Estimated by a model fitted to DFT

ML-hybrid DFT (HSE06) gives the complex formed by a La substitutional on B and a B monovacancy (LaB–VB) in h-boron nitride [P6₃/mmc] (remark: shallow levels aren't counted) an E(+2/+1) - E_VBM of 0.36 eV.
ML-hybrid DFT (HSE06) predicts that the complex formed by a Lu substitutional on Ge and an O-on-Ge antisite (LuGe–OGe) in hexagonal germanium(IV) oxide (remark: shallow levels aren't counted) has an E(+2/+1) - E_VBM of 0.64 eV.
ML-predicted hybrid DFT (HSE06) gives F on C's site next to Mg on C's site in 4H-SiC [P63mc] (remark: shallow levels aren't counted) an E(+2/+1) - E_VBM of 0.62 eV.
ML-predicted hybrid DFT (HSE06) gives the complex formed by a C substitutional on O and interstitial Cr (C(O)–Crᵢ) in alpha-quartz silicon(IV) oxide (remark: shallow levels aren't counted) an acceptor ionization energy (0/−1) of 5.93 eV.